Machine-learning estimates, not calculations

With ML-r2SCAN+rVV10, we obtain for Mg (0001) on a FeAl₃Si₂ (110) substrate a work of separation of 1.66 J/m².

With ML-r2SCAN+rVV10, we obtain for TaSe₃ (001) on a NiSb (0001) substrate a work of separation of 1.85 J/m².